| formula | symmetry | functional | result |
|---|---|---|---|
| TlY(TeO3)2 | C2/c | ML-r2SCAN | effective mass of a hole (m*_h) 2.61 m0 |
| BaV13O18 | P1 | ML-r2SCAN+U | effective mass of a hole (m*_h) 14.7 m0 |
| Mo2O4(As2O7) | Pnma | ML-r2SCAN | effective mass of a hole (m*_h) 6.8 m0 |
| La2SbO5 | P-1 | ML-r2SCAN+rVV10 | effective mass of a hole (m*_h) 4.3 m0 |
| Ru2ZrGe | Fm-3m | ML-r2SCAN | effective mass of a hole (m*_h) 0.157 m0 |
| K6CaCl8 | Fm-3m | ML-r2SCAN+rVV10 | effective mass of a hole (m*_h) 8.1 m0 |
| Mg3SnP4O14 | P-1 | ML-r2SCAN | effective mass of a hole (m*_h) 5.7 m0 |
| Ba6Sb2PI3 | C2/m | ML-r2SCAN+rVV10 | effective mass of a hole (m*_h) 2.48 m0 |
| La2Sc3Zn3BO12 | P-1 | ML-r2SCAN | effective mass of a hole (m*_h) 3.08 m0 |
| Ge8H4O6Te | C2/c | ML-r2SCAN+rVV10 | effective mass of a hole (m*_h) 1.39 m0 |
| CsYC8O8 | P4/mcc | ML-r2SCAN | effective mass of a hole (m*_h) 2.65 m0 |
| SrNbO2N | C222_1 | ML-r2SCAN | effective mass of a hole (m*_h) 0.98 m0 |
| Er2O2(SO4) | P2_1/c | ML-r2SCAN | effective mass of a hole (m*_h) 4.9 m0 |
| KCuF3 | I4/mcm | ML-r2SCAN | effective mass of a hole (m*_h) 3.14 m0 |
| BSiO4 | C2/c | ML-r2SCAN+U | effective mass of a hole (m*_h) 5.9 m0 |
| (C6H8N4)Br2 | C2/m | ML-r2SCAN+rVV10 | effective mass of a hole (m*_h) 4.0 m0 |
| LiZnPS4 | I-4 | ML-r2SCAN+rVV10 | effective mass of a hole (m*_h) 1.29 m0 |
| KMn2HTe2 | P4/mmm | ML-r2SCAN+rVV10 | effective mass of a hole (m*_h) 0.78 m0 |
| TiTaVO6 | I4_1md | ML-r2SCAN | effective mass of a hole (m*_h) 9.4 m0 |
| Li12Mg3Sn3Te13S2 | P-1 | ML-HSE06 with spin-orbit coupling where it matters, averaged at 300 K, over all directions | average hole effective mass (HSE06) 0.97 m0 |
| Ba7HfN6 | Pbcn | ML-r2SCAN+rVV10 | effective mass of a hole (m*_h) 3.5 m0 |
| ordered SrBr0.5Cl1.5 | Pmm2 | ML-r2SCAN+rVV10 | effective mass of a hole (m*_h) 2.02 m0 |
| RbNaBeI4 | P1 | ML-r2SCAN+rVV10 | effective mass of a hole (m*_h) 1.98 m0 |
| ZnAg2H6SF6 | P2_1/m | ML-r2SCAN | effective mass of a hole (m*_h) 3.8 m0 |